{"formula": "Ag(001)/scheelite-type CaWO4(112)", "xc": "ML-r2SCAN+rVV10 with HSE06 band edges", "barrier height ΦBn [eV]": 1.2}
{"formula": "Cd(0001)/rock salt-type LiF(001)", "xc": "ML-r2SCAN+rVV10 with HSE06 band edges", "barrier height ΦBn [eV]": 5.9}
{"formula": "NiAl(110)/trigonal boria-type B2O3(01−11)", "xc": "ML-r2SCAN+rVV10 with HSE06 band edges", "barrier height ΦBn [eV]": 3.3}
{"formula": "Rh(001) on ZrO2(101) (tetragonal zirconia structure)", "xc": "ML-r2SCAN+rVV10 with HSE06 band edges", "barrier height ΦBn [eV]": 2.3}
{"formula": "NiAl(110)/B-type pentoxide-type Ta2O5(111)", "xc": "ML-r2SCAN+rVV10 with HSE06 band edges", "barrier height ΦBn [eV]": 0.9}
{"formula": "Mg(0001) on SnO2-ended BaSnO3(001) (cubic perovskite structure)", "xc": "ML-r2SCAN+rVV10 with HSE06 band edges", "barrier height ΦBn [eV]": -0.7}
{"formula": "Cr(110)/A-type sesquioxide-type La2O3(0001)", "xc": "ML-r2SCAN+rVV10 with HSE06 band edges", "barrier height ΦBn [eV]": 1.1}
{"formula": "Na(110)/orthorhombic perovskite-type NaTaO3(120)", "xc": "ML-r2SCAN+rVV10 with HSE06 band edges", "barrier height ΦBn [eV]": -0.4}
{"formula": "Ag(111)/rutile-type MgF2(101)", "xc": "ML-r2SCAN+rVV10 with HSE06 band edges", "barrier height ΦBn [eV]": 3.1}
{"formula": "Pd(001)/zircon-type YPO4(100)", "xc": "ML-r2SCAN+rVV10 with HSE06 band edges", "barrier height ΦBn [eV]": 4.2}
{"formula": "Pt3Sn(111) on ZrO2(100) (polar orthorhombic hafnia structure)", "xc": "ML-r2SCAN+rVV10 with HSE06 band edges", "barrier height ΦBn [eV]": 1.8}
{"formula": "Ir(111)/rutile-type ZnF2(110)", "xc": "ML-r2SCAN+rVV10 with HSE06 band edges", "barrier height ΦBn [eV]": 2.0}